# Neural-network predictions for materials that may not exist

ML-DFT (r2SCAN) gives Ba2SnCO6 (P63mc) a dE_g/dP of 63 meV/GPa.

ML-DFT (r2SCAN) gives Pr<sub>2</sub>Pa<sub>2</sub>Ag<sub>2</sub>SO<sub>12</sub> (C2) (remark: 4f levels left out) a dE_g/dP of -16 meV/GPa.

ML-r2SCAN+rVV10 predicts that CuGaAs2Cl4 (Ccce) has a dE_g/dP of -45 meV/GPa.

ML-DFT (r2SCAN) predicts that Cs7Lu4H7Se7O33 (C2) has a dE_g/dP of 42 meV/GPa.

ML-DFT (r2SCAN) gives Y<sub>3</sub>PS<sub>3</sub> (C2/m) a dE_g/dP of -48 meV/GPa.

ML-r2SCAN+rVV10 gives Cd<sub>2</sub>AlAsS<sub>2</sub> (Imm2) a dE_g/dP of 59 meV/GPa.

ML-DFT (r2SCAN) predicts that KIO<sub>3</sub> (R3) has a dE_g/dP of -146 meV/GPa.

ML-r2SCAN+U predicts that CuTcO<sub>4</sub> (P-43m) has a dE_g/dP of -32 meV/GPa.

ML-r2SCAN+U gives SnMnTa<sub>4</sub>O<sub>12</sub> (C2) a dE_g/dP of -19 meV/GPa.

ML-DFT (r2SCAN) gives Na<sub>2</sub>MgAlBr<sub>7</sub> (Imma) a dE_g/dP of 80 meV/GPa.

ML-DFT (r2SCAN) gives Bi<sub>5</sub>Y<sub>11</sub>O<sub>24</sub> (C2/c) a dE_g/dP of -28 meV/GPa.

ML-DFT (r2SCAN) gives CaCuTeO5 (C2/c) a dE_g/dP of 13 meV/GPa.

ML-DFT (r2SCAN) gives Bi<sub>4</sub>SrSe<sub>8</sub> (P-1) a dE_g/dP of -30 meV/GPa.

ML-DFT (r2SCAN) gives Ra6SrCdO8 (#65) a dE_g/dP of 7 meV/GPa.

ML-DFT (r2SCAN) predicts that TaNbNi<sub>2</sub>O<sub>7</sub> (R-3) has a dE_g/dP of -2 meV/GPa.

ML-r2SCAN+rVV10 gives YScO2(O2) (Imma) a dE_g/dP of 11 meV/GPa.

ML-DFT (r2SCAN) predicts that Cs<sub>2</sub>LiAl<sub>3</sub>F<sub>12</sub> (R-3m) has a dE_g/dP of 137 meV/GPa.

ML-r2SCAN+rVV10 predicts that Sn(PF6)F (P1) has a dE_g/dP of -40 meV/GPa.

ML-DFT (r2SCAN) gives La<sub>2</sub>(CN<sub>2</sub>)<sub>3</sub> (R-3c) a dE_g/dP of 29 meV/GPa.

ML-DFT (r2SCAN) gives CdZnSe<sub>2</sub> (I-42d) a dE_g/dP of 52 meV/GPa.

ML-r2SCAN+U gives KMnMo<sub>2</sub>O<sub>8</sub> (P-1) a dE_g/dP of -32 meV/GPa.

ML-DFT (r2SCAN) predicts that Y3BSe6 (Cmc21) has a dE_g/dP of -33 meV/GPa.

ML-r2SCAN+U+rVV10 predicts that Te2OF8 (P1) has a dE_g/dP of -34 meV/GPa.

ML-r2SCAN+U gives Ni<sub>4</sub>PtF<sub>12</sub> (P4<sub>2</sub>/mnm) a dE_g/dP of 13 meV/GPa.

ML-r2SCAN+U gives NaAc<sub>2</sub>WO<sub>6</sub> (R-3) a dE_g/dP of -6 meV/GPa.

ML-DFT (r2SCAN) predicts that CaH<sub>2</sub> (Pnma) has a dE_g/dP of -1 meV/GPa.

ML-DFT (r2SCAN) gives CaZrSeO6 (P312) a dE_g/dP of 22 meV/GPa.

ML-r2SCAN+rVV10 predicts that C<sub>7</sub>H<sub>5</sub>Br<sub>3</sub>O<sub>2</sub> (P-1) has a dE_g/dP of -109 meV/GPa.

ML-DFT (r2SCAN) predicts that Hg2SnSiP4 (I-4) has a dE_g/dP of 86 meV/GPa.

ML-DFT (r2SCAN) predicts that CaCu<sub>2</sub>HgO<sub>3</sub> (Cc) has a dE_g/dP of -2 meV/GPa.

ML-DFT (r2SCAN) predicts that CsVO<sub>2</sub>(SeO<sub>3</sub>) (P2<sub>1</sub>) has a dE_g/dP of -5 meV/GPa.

ML-r2SCAN+U predicts that CrSiGeO<sub>6</sub> (P4<sub>2</sub>nm) has a dE_g/dP of 11 meV/GPa.